- rubidium cadmium fluoride (Rb<sub>3</sub>Cd<sub>2</sub>F<sub>7</sub>) (#139): ML-r²SCAN effective hole mass 1.9 mₑ
- RuAl(110) on MoN(10−10) (δ-MoN structure): ML-r²SCAN+rVV10 (remark: this method failed a lab check) interface separation energy 3.2 J m⁻²
- a-Sn–Ti–Si–Nb–O (15.2 at.% Sn, 8.9 at.% Ti, 7.3 at.% Si, 1.7 at.% Nb and 66.9 at.% O): ML-r²SCAN (remark: a learned potential made the glass) static relative permittivity 14
- C<sub>8</sub>H<sub>7</sub>Cl<sub>3</sub>O<sub>6</sub>GeS (#2): ML-r²SCAN+rVV10 estimated electronic band gap 3.6 eV
- Pm(0001) [P6<sub>3</sub>/mmc] on CdS(100) [F-43m]: ML-r²SCAN+rVV10 with HSE06 band edges (remark: this method failed a lab check; 4f levels left out) barrier height Φ<sub>Bn</sub> 0.2 eV
- cadmium tellurite (#148): ML-HSE06 estimated electronic band gap 4.3 eV
- magnesium gallium chloride (Mg<sub>3</sub>Ga<sub>2</sub>Cl<sub>8</sub>) (#2): ML-r²SCAN+rVV10 conduction-band effective mass 1.2 mₑ
- CuPd(110) on LaInO3(100) (orthorhombic perovskite structure): ML-r²SCAN+rVV10 (remark: this method failed a lab check) interface separation energy 1.6 J m⁻²
- Ba6SnNb4O18 (R-3m): ML-r²SCAN+rVV10 conduction-band effective mass 2.6 mₑ
- hafnium rhodium boride (Hf<sub>2</sub>Rh<sub>6</sub>B) (#225): ML-r²SCAN, quasi-harmonic to first order average linear CTE at 300 K (r2SCAN) 8 ppm/K
- calcium sulfide (#225), migration of the S vacancy, ion charge: -2, path: the easiest: ML-r²SCAN on a learned potential's paths activation energy for migration 2.1 eV
- SrHf<sub>2</sub>MgMo<sub>2</sub>O<sub>12</sub> (#14): ML-r²SCAN conduction-band effective mass 5 mₑ